Values estimated by a neural network for known or invented materials (not simulated directly):

1. I1 Nb1 Te1 [#12]: ML-rev-vdW-DF2 predicted band gap 0.0 eV
2. non-crystalline Ge$_{0.07}$Sb$_{0.17}$Te$_{0.09}$Se$_{0.67}$: ML-r2SCAN meta-GGA (remark: a learned potential made the glass) low-frequency dielectric constant 18
3. amorphous Si42Ge21Se37: ML-r2SCAN+rVV10 (remark: a learned potential made the glass) dens. 3.7 g/cm³
4. ZrPt$_{3}$ on top of SiGe(100): ML-r2SCAN meta-GGA interfacial energy 0.5 J/m²
5. Ca3 O8 P2 [#64]: ML-HSE06 hybrid DFT predicted band gap 7.1 eV
6. Ca1 I1 Mg1 Sb1 [#4]: ML-HSE06 hybrid DFT predicted band gap 2.3 eV
7. Cu2CdSnS4 [I-42m], Cl on S's site: ML-r2SCAN with HSE06 band edges (remark: further charges may be stable) (0/-) level relative to the valence band maximum 1.1 eV
8. (10$\bar{1}$1) Cr3 Fe8 Mg1 surface [#156]: ML-r2SCAN meta-GGA surface energy 2.2 J/m²